Surrogate-model predictions

Crystal & Case & Theory & Binding energy (Fermi energy at the valence band edge, energy cost of separating the pair) [eV] \\
\hline
zinc-blende gallium arsenide & defect pair of strontium at the gallium position and tin at the gallium position & ML-predicted HSE06 hybrid DFT & 0.14 \\